Properties predicted by machine learning (not first-principles results):

ZrTi5Co4 (P4/mmm, tetragonal); ML-DFT (r2SCAN); unscreened plasma frequency: 3.42 eV
Y2RhPdGa4 (Amm2, orthorhombic); ML-DFT (r2SCAN); unscreened plasma frequency: 4.30 eV
SrPd2In3 (C2/m); ML-DFT (r2SCAN); unscreened plasma frequency: 3.88 eV
Sc2Ag3P4 (P-4m2, tetragonal); ML-DFT (r2SCAN); unscreened plasma frequency: 4.07 eV
Fe2WIn (P4/mmm); ML-DFT (r2SCAN); unscreened plasma frequency: 3.17 eV
La3InCu3Ge2Pd6 (P3m1, trigonal); ML-DFT (r2SCAN); unscreened plasma frequency: 4.06 eV
Ba3Ga2As4Rh10Au3 (R3m, rhombohedral); ML-DFT (r2SCAN); unscreened plasma frequency: 2.70 eV
Sc4YPdCr2 (R-3m, rhombohedral); ML-DFT (r2SCAN); unscreened plasma frequency: 2.46 eV
SrNiZn2 (P3, trigonal); ML-DFT (r2SCAN); unscreened plasma frequency: 3.78 eV
Nb4AlZnW2 (P-1, triclinic); ML-DFT (r2SCAN); unscreened plasma frequency: 3.63 eV
Fe3TiN4 (I-42m); ML-r2SCAN+rVV10; unscreened plasma frequency: 1.93 eV
Mg3Si2Ni7As5 (R-3m, rhombohedral); ML-DFT (r2SCAN); unscreened plasma frequency: 3.46 eV